Output of a DFT surrogate for possibly hypothetical materials (not first-principles results).

Calculations on melt-quenched amorphous Y0.45Al0.38Hf0.17O1.585 with ML-r2SCAN+rVV10 (remark: a learned potential made the glass) yield an E-modulus of 128 GPa. Calculations on amorphous Mg68Fe32 oxide with ML-r2SCAN+rVV10 (remark: a learned potential made the glass) yield an E-modulus of 118 GPa.